Surrogate-model predictions

ML-predicted HSE06 gives W hopping between interstitial positions in α-quartz GeO₂ (6+ charge state) a migration barrier of 1.73 eV. ML-estimated HSE06 gives Au migration by the interstitial mechanism in HfSiO4 [I41/amd] (zircon-type, charge 0) a migration barrier of 0.3 eV. surrogate HSE06 gives Al hopping between interstitial positions in polar orthorhombic HfO₂ (1- charge state) a migration barrier of 1.56 eV. ML-r²SCAN gives P hopping between interstitial positions in 4H-SiC (5+ charge state) a migration barrier of 2.62 eV. ML-HSE06 gives Re hopping between interstitial positions in bulk 2H-WSe₂ (1+ charge state) a migration barrier of 1.64 eV. ML-predicted r²SCAN gives diffusion of Ru-site Ba via Ru vacancies in hcp Ru a migration barrier of 2.75 eV. ML-estimated r²SCAN gives I migration by the vacancy mechanism in Ti [P63/mmc] (hcp, on Ti's site, paired with a vacancy of Ti) a migration barrier of 0.87 eV. surrogate HSE06 predicts that La hopping between interstitial positions in ordered zincblende SiGe (3+ charge state) has a migration barrier of 1.72 eV. ML-predicted r²SCAN gives Mo hopping between interstitial positions in zincblende ZnSe (2+ charge state) a migration barrier of 1.05 eV. ML-estimated r²SCAN gives Fe hopping between interstitial positions in orthorhombic Si₂N₂O (3+ charge state) a migration barrier of 0.76 eV. ML-predicted r²SCAN predicts that Ga migration by the interstitial mechanism in YF3 [Pnma] (orthorhombic, charge +3) has a migration barrier of 1.58 eV. ML-estimated r²SCAN gives diffusion of Ga-site Hf via Ga vacancies in zincblende GaSb (4- charge state) a migration barrier of 2.04 eV.